Estimates from a network trained on simulations (not first-principles results)

| formula | space group | case | theory | remark | result |
|---|---|---|---|---|---|
| In3AsSe2S | No. 8 | - | ML-r²SCANh | - | ε_inf 7.00 |
| Ni2Pd3 | No. 123 | - | ML-r²SCAN, from the Fermi surface | - | average Drude plasma frequency 6.26 eV |
| K4(S2)(IO3) | No. 187 | - | ML-DFT (r2SCAN) | - | shear modulus of elasticity 8.4 GPa |
| Co5Ge | No. 164 | Co and Ge on each other's sites, charge: 0 | ML-DFT (r2SCAN) | - | energy cost of swapping two nearby atoms -0.03 eV |
| α-Li2O(111) covered by cubic ZrIr3(100) | - | - | ML-r²SCAN+rVV10 with HSE06 band edges | this method failed a lab check | electron injection barrier 3.54 eV |
| Mg3(AsO4)2 | No. 14 | (10-2) slab, from the bulk band edges | ML-DFT (r2SCAN) | - | valence band maximum below the vacuum level 8.20 eV |
| ScB12/AlGaSb2(001) interface | - | - | ML-DFT (r2SCAN) | - | interface energy per unit area 1.28 J m⁻² |
| LiTaO3 | No. 161 | substitutional copper on the tantalum site (CuTa) | an ML model of the study of a defect (r²SCAN, against HSE06's band edges) | further charges may be stable | ΔH_f of the defect at E_F = E_VBM + E_g/2 in its most favorable growth limit 1.64 eV |
| amorphous 96MgO-4ZrO2 (mol%) | - | - | ML-DFT (r2SCAN) | a learned potential made the glass | low-frequency dielectric constant 10.6 |
| Sc3Mn8Al | No. 1 | neutral missing manganese atom (VMn), Mn-rich conditions | ML-DFT (r2SCAN) | - | formation enthalpy 1.39 eV |
| TiPdGe on In2AsP(110) | - | - | ML-DFT (r2SCAN) | - | interface energy per unit area 0.65 J m⁻² |
| RbFeF3 | No. 15 | - | ML-r²SCAN+U | without LO-TO splitting | ω_max(Γ) 465 cm^-1 |
| CePtIn | No. 194 | - | ML-DFT (r2SCAN) | - | ΔE_f -0.98 eV/atom |
| amorphous B54Co46 oxide | - | - | ML-r²SCAN with HSE06's shift | a learned potential made the glass; this method failed a lab check | predicted band gap energy by the Tauc method 4.13 eV |
| ZnGa2Si2Pt4Au | No. 65 | - | ML-DFT (r2SCAN) | - | plasma frequency 5.45 eV |
| In4Co4GeIr5 | No. 160 | - | ML-DFT (r2SCAN) | - | shear modulus of elasticity 64 GPa |